Estimates for ideal, clean interfaces

Q: What does ML-predicted r²SCAN+rVV10 give for a film of YPt2(100) on Pd7Se2(001)?
A: The work of separation per unit area is 3.7 J/m^2.

Q: What does ML-predicted r²SCAN+rVV10 give for a film of As2S3(010) on TlInTe2(110)?
A: The work of separation per unit area is 0.3 J/m^2.

Task: estimate the ML-predicted r²SCAN+rVV10 result for a film of Ni3B(001) on α-W(100).
Answer: work of separation per unit area 5.9 J/m^2

Task: estimate the ML-predicted r²SCAN+rVV10 result for I41/amd Sn(110) on Im-3m Nb(110).
Answer: work of separation per unit area 2.8 J/m^2

Q: What does ML-predicted r²SCAN+rVV10 give for a film of AgInSe2(103) on LiO(0001)?
A: The work of separation per unit area is 0.5 J/m^2.

Task: estimate the ML-predicted r²SCAN+rVV10 result for Na(110)/Pd2Si(0001) (remark: this method has passed no lab check, and failed one on pairs that react).
Answer: interface separation energy 1.5 J/m^2

Task: estimate the ML-predicted r²SCAN+rVV10 result for a film of TiW(100) [bcc (100)] on HoRh(100).
Answer: work of separation per unit area 4.6 J/m^2

Q: What does ML-predicted r²SCAN+rVV10 give for a film of YSi(010) on MoGe2(001)?
A: The work of separation per unit area is 2.3 J/m^2.

Q: What does ML-predicted r²SCAN+rVV10 give for a film of TaS2(0001) on Ti2InN(10-10)?
A: The work of separation per unit area is 1.5 J/m^2.

Q: What does ML-predicted r²SCAN+rVV10 give for a film of PbSe(100) on NaCl(100)?
A: The work of separation per unit area is 0.3 J/m^2.

Task: estimate the ML-predicted r²SCAN+rVV10 result for a film of NbAs(103) on NbGa3(112).
Answer: work of separation per unit area 2.1 J/m^2

Q: What does ML-predicted r²SCAN+rVV10 give for a film of Nb2GaC(0001) on CdSiAs2(110) (remark: this method failed a lab check: work of separation)?
A: The work of separation per unit area is 3.1 J/m^2.

Q: What does ML-predicted r²SCAN+rVV10 give for a film of HfH2(101) on W5Si3(101)?
A: The work of separation per unit area is 3.4 J/m^2.

Q: What does ML-predicted r²SCAN+rVV10 give for a film of ThSiO4(100) on CaCrO4(100)?
A: The work of separation per unit area is 1.5 J/m^2.

Q: What does ML-predicted r²SCAN+rVV10 give for a film of ScGe(111) on IrO2(100)?
A: The work of separation per unit area is 4.6 J/m^2.

Q: What does ML-predicted r²SCAN+rVV10 give for a film of PdGa(100) on ZrIr3(100)?
A: The work of separation per unit area is 3.8 J/m^2.

Task: estimate the ML-predicted r²SCAN+rVV10 result for P63/mmc Zr2InN(0001) on Fm-3m Na2O(111) (remark: this method failed a lab check: work of separation).
Answer: work of separation per unit area 0.6 J/m^2

Q: What does ML-predicted r²SCAN+rVV10 give for a film of ZrGe(001) on MnGa(001)?
A: The work of separation per unit area is 2.9 J/m^2.

Task: estimate the ML-predicted r²SCAN+rVV10 result for a film of cubic TaN(100) on CuAu3(100).
Answer: work of separation per unit area 2.3 J/m^2

Task: estimate the ML-predicted r²SCAN+rVV10 result for F-43m InP(110) on R-3 CaPtF6(01-12).
Answer: work of separation per unit area 0.7 J/m^2

Task: estimate the ML-predicted r²SCAN+rVV10 result for a film of Bi2SiO5(100) on ZnO(11-20).
Answer: work of separation per unit area 2.2 J/m^2

Q: What does ML-predicted r²SCAN+rVV10 give for P4/mmm NbIr(110) on P4/mmm FePd(101)?
A: The work of separation per unit area is 4.1 J/m^2.

Q: What does ML-predicted r²SCAN+rVV10 give for a film of AlB2-type YSi2(11-20) on RbYS2(0001) (remark: this method failed a lab check: work of separation)?
A: The work of separation per unit area is 0.3 J/m^2.

Q: What does ML-predicted r²SCAN+rVV10 give for a film of MgB2(10-11) on MoSi2(101)?
A: The work of separation per unit area is 4 J/m^2.